Surrogate-model predictions

At the estimated r2SCAN level, interstitial Re diffusion in BeO (P63mc) (wurtzite, charge 0) shows an activation energy for migration of 1.57 eV. At the ML-r2SCAN level, interstitially diffusing Co in the +2 charge state in GaP (zinc-blende) shows a migration barrier of 0.69 eV. According to estimated HSE06, C at a site normally held by N paired with Ge occupying one Si site at nearest-neighbour distance in orthorhombic Si2N2O has an equilibrium binding energy at the valence band's top of 0.24 eV. At the ML-estimated HSE06 level, K at an interstitial site with Ag at a site normally held by Al as its nearest neighbour in 2H-AlN shows a binding energy (positive if they attract) (Fermi level at the valence band's top) of 0.14 eV.